Estimates, from a fitted model

For each compound: ML-estimated Debye temperature Θ_D [K]; ML-estimated heat of formation [eV atom⁻¹]; ML-estimated bulk modulus [gigapascals]
Au0.8Y0.2Cd [Pm-3m] 190, -0.38, 91
V0.77Ta0.23 300, -0.09, 176
Rh0.17Au0.83 180, 0.05, 177
Tm1.94Ca3.06Ge4 300, -0.8, 62
TaAlPd2 210, -0.59, 185
Ge4Ir2S [Fd-3m] 300, -0.41, 146
Nb4MgIn3 290, -0.14, 126
La3(Ge3Ru4)2 330, -0.57, 149